Estimates for ideal, clean interfaces

When the cubic hafnium oxide (111)/orthorhombic Na₂PtO₂(011) interface is calculated with estimated r²SCAN+rVV10, the work of interfacial separation is 0.73 J m-2.
When Pm-3m HoTl(111) on Pm-3m TaIr3(111) is calculated with estimated r²SCAN+rVV10, the work of interfacial separation is 3.52 J m-2.